- Sr2SnSe3 [C2/c], at 300 K: ML-r2SCAN+rVV10 isotopically pure lattice thermal conductivity 1.37 W/(m K)